* NaRhO2 (0001) grown on monoclinic ZrO2 (11-1): ML-r2SCAN+rVV10 with HSE06 band edges conduction offset (film less substrate) 1.69 eV
* GeS (001) grown on CdP2 (100): ML-r2SCAN+rVV10 with HSE06 band edges conduction offset (film less substrate) -0.36 eV
* Cu3TaS4 (100) grown on SnTe (111), fit 2: ML-r2SCAN+rVV10 with HSE06 band edges conduction offset (film less substrate) 0.72 eV
* BaSrTi2O6 (110) [perovskite (100)] grown on YNbO4 (22-1): ML-r2SCAN+rVV10 with HSE06 band edges conduction offset (film less substrate) -1.05 eV
* GeSe (001) grown on B (10-11): ML-r2SCAN+rVV10 with HSE06 band edges conduction offset (film less substrate) -1.06 eV
* InAs (100) grown on InGaAs2 (100) [zincblende (110)]: ML-r2SCAN+rVV10 with HSE06 band edges conduction offset (film less substrate) -0.32 eV
* InPO4 (011) grown on KrF2 (101): ML-r2SCAN+rVV10 with HSE06 band edges conduction offset (film less substrate) 1.11 eV
* hexagonal CdS (0001)B grown on CdTe (111)B: ML-r2SCAN+rVV10 with HSE06 band edges conduction offset (film less substrate) 0.08 eV
* KCl (110) grown on HgCdTe2 (100) [zincblende (110)]: ML-r2SCAN+rVV10 with HSE06 band edges conduction offset (film less substrate) 3.04 eV
* R-3m NaInSe2(11-20) on R-3m NaRhO2(10-14): ML-r2SCAN+rVV10 with HSE06 band edges conduction offset (film less substrate) -1.98 eV
* Cu2CdGeSe4 (001) grown on SnO (001): ML-r2SCAN+rVV10 with HSE06 band edges conduction offset (film less substrate) 0.33 eV
* HgF2 (110) grown on monoclinic ZrO2 (110): ML-r2SCAN+rVV10 with HSE06 band edges conduction offset (film less substrate) -3.78 eV
* ZnGeN2 (010) grown on Bi2GeO5 (100): ML-r2SCAN+rVV10 with HSE06 band edges conduction offset (film less substrate) 0.55 eV
* InAs (110) grown on CuAlTe2 (110): ML-r2SCAN+rVV10 with HSE06 band edges conduction offset (film less substrate) -1.78 eV
* Bi2Se3 (0001) grown on Al4CO4 (110): ML-r2SCAN+rVV10 with HSE06 band edges conduction offset (film less substrate) -3.96 eV
* F-43m InP(100) on Cm InGa3N4(010) [wurtzite (11-20)]: ML-r2SCAN+rVV10 with HSE06 band edges conduction offset (film less substrate) -0.18 eV